Estimated by a model fitted to DFT

When the ($\mathrm{F_{C}}$–$\mathrm{Sr_{C}}$) defect complex in 4H-SiC is calculated with surrogate DFT-HSE06, the E$_b$ (positive if bound) for Fermi level at the conduction band minimum is 2.38 eV.